Estimated by a model fitted to DFT

formula & method & remark & work of separation [J/m²] \\
\hline
CuGaSe2(101)/KCuO2(110) & ML-predicted r2SCAN+rVV10 & - & 0.35 \\
PtIn2(111)/ThCu2P2(0001) & ML-predicted r2SCAN+rVV10 & this method failed a lab check: work of separation & 1.17 \\
Sr2Nb5O9(001)/Sr2NI(0001) & ML-predicted r2SCAN+rVV10 & this method failed a lab check: work of separation & 0.52 \\
Cu3Au(111) in contact with anatase-type TiO2(001) & ML-predicted r2SCAN+rVV10 & this method failed a lab check: a work of adhesion's change between two substrates & 1.01 \\
MgPd(110)/SnO2(110) & ML-predicted r2SCAN+rVV10 & this method failed a lab check: work of separation & 1.95 \\
YSi(010)/CaAg(010) & ML-predicted r2SCAN+rVV10 & - & 1.08 \\
ZrTe3(001)/MgTe2(110) & ML-predicted r2SCAN+rVV10 & this method failed a lab check: work of separation & 0.26 \\
Ti2N(111)/Y3Ge5(011) & ML-predicted r2SCAN+rVV10 & - & 3.01 \\
ZrW2(110)/LaFeO3(100) & ML-predicted r2SCAN+rVV10 & this method failed a lab check: work of separation & 3.04 \\
TaNi2(110)/RbErS2(10-14) & ML-predicted r2SCAN+rVV10 & this method failed a lab check: work of separation & 1.51 \\
Im-3m Nb(110) on Pnma BaCO3(100) & ML-predicted r2SCAN+rVV10 & this method failed a lab check: work of separation & 0.99 \\
Cmcm HfSi2(021) on Pm-3m CsCl(110) & ML-predicted r2SCAN+rVV10 & this method failed a lab check: work of separation & 0.32 \\
PtTe(0001)/Cs2Se3(110) & ML-predicted r2SCAN+rVV10 & this method failed a lab check: work of separation & 0.38 \\
Cu3Sn(100)/Ti2GaC(0001) & ML-predicted r2SCAN+rVV10 & - & 3.74 \\
CoSi2(110)/GdAlO3(100) & ML-predicted r2SCAN+rVV10 & this method failed a lab check: work of separation & 1.73 \\
Fd-3m LiGa(110) on I4/mmm MoSi2(101) & ML-predicted r2SCAN+rVV10 & - & 2.04 \\